TiW(100) (Fd-3m) [bcc (100)]/InSb(110) (F-43m) junction | ML-r2SCAN+rVV10 (remark: this method failed a lab check) | work of separation W_sep: 2.35 J m⁻²
LaAlO3(10-14) (R-3c)/Dy2O3(110) (Ia-3) junction | ML-r2SCAN+rVV10 (remark: this method failed a lab check) | work of separation W_sep: 1.71 J m⁻²
P21/m MoTe2(001) on Pm-3m Ti3InN(111), fit 2 | ML-r2SCAN+rVV10 (remark: this method failed a lab check) | work of separation W_sep: 1.61 J m⁻²
CaCd2Sb2(0001) (P-3m1)/Li2ZrF6(10-11) (P-31m) junction | ML-r2SCAN+rVV10 (remark: this method failed a lab check) | work of separation W_sep: 0.25 J m⁻²
HfC(100) (Fm-3m)/AlN(10-10) (P63mc) junction | ML-r2SCAN+rVV10 (remark: this method failed a lab check) | work of separation W_sep: 1.60 J m⁻²
BaNiF6(10-10) (R-3m)/AlNbO4(20-1) (C2/m) junction | ML-r2SCAN+rVV10 (remark: this method failed a lab check) | work of separation W_sep: 0.60 J m⁻²
LaGaO3(100) (Pnma)/GaAs(100) (F-43m) junction | ML-r2SCAN+rVV10 (remark: this method failed a lab check) | work of separation W_sep: 1.14 J m⁻²
Im-3m Nb(110) on Cmcm CaSO4(001) | ML-r2SCAN+rVV10 (remark: this method failed a lab check) | work of separation W_sep: 0.60 J m⁻²
TiSi(210) (Pnma)/InTaO4(010) (P2/c) junction | ML-r2SCAN+rVV10 (remark: this method failed a lab check) | work of separation W_sep: 1.68 J m⁻²
ZrGeO4(001) (I41/a)/KBr(100) (Fm-3m) junction | ML-r2SCAN+rVV10 (remark: this method failed a lab check) | work of separation W_sep: 0.33 J m⁻²
PrH2(110) (Fm-3m)/TiO2(101) (I41/amd) junction | ML-r2SCAN+rVV10 (remark: this method failed a lab check) | work of separation W_sep: 1.64 J m⁻²
Pm-3m Na3OCl(100) on P21 HfZrO4(001) [ferroelectric hafnia (100)] | ML-r2SCAN+rVV10 (remark: this method failed a lab check) | work of separation W_sep: 1.78 J m⁻²
WS2(0001) (P63/mmc)/Ba4P2O(001) (I4/mmm) junction | ML-r2SCAN+rVV10 (remark: this method failed a lab check) | work of separation W_sep: 0.48 J m⁻²
Na(100) (Im-3m)/Rb2SnCl6(110) (Fm-3m) junction | ML-r2SCAN+rVV10 (remark: this method failed a lab check) | work of separation W_sep: 1.16 J m⁻²
W(110) (Pm-3n)/ZnS(0001)A (P63mc) [4H polytype] junction | ML-r2SCAN+rVV10 (remark: this method failed a lab check) | work of separation W_sep: 2.71 J m⁻²
Fm-3m Al(111) on Pm-3m Cu3Au(111) | ML-r2SCAN+rVV10 (remark: this method failed a lab check) | work of separation W_sep: 2.77 J m⁻²
Ca2SnO4(010) (Pbam)/NbSe2(0001) (P63/mmc) junction | ML-r2SCAN+rVV10 (remark: this method failed a lab check) | work of separation W_sep: 0.52 J m⁻²
SmSF(001) (P4/nmm)/SiO2(001) (I-42d) junction | ML-r2SCAN+rVV10 (remark: this method failed a lab check) | work of separation W_sep: 1.59 J m⁻²
Fm-3m Cu(110) on I4/mmm OsAl2(101) | ML-r2SCAN+rVV10 (remark: this method failed a lab check) | work of separation W_sep: 3.39 J m⁻²
SrTiO3(110) (Pm-3m)/NiAl(110) (Pm-3m) junction | ML-r2SCAN+rVV10 (remark: this method failed a lab check) | work of separation W_sep: 1.52 J m⁻²
CdSe(10-10) (P63mc)/CaMoO4(112) (I41/a) junction | ML-r2SCAN+rVV10 (remark: this method failed a lab check) | work of separation W_sep: 0.49 J m⁻²
SrCO3(101) (Pnma)/PbS(110) (Fm-3m) junction | ML-r2SCAN+rVV10 (remark: this method failed a lab check) | work of separation W_sep: 0.47 J m⁻²
TbMg(111) (Pm-3m)/YZn(100) (Pm-3m) junction, fit 3 | ML-r2SCAN+rVV10 (remark: this method failed a lab check) | work of separation W_sep: 2.63 J m⁻²
La2BiO2(101) (I4/mmm)/Bi2SiO5(110) (Cmc21) junction | ML-r2SCAN+rVV10 (remark: this method failed a lab check) | work of separation W_sep: 1.46 J m⁻²